Rough figures, taken from calculations and perturbed at random

| compound | case | functional | neutral-state association energy [eV] |
|---|---|---|---|
| monoclinic HfO2 | first-neighbour pair formed by F at a site normally held by O and Lu occupying one Hf site | approximate HSE06 | 5.79 |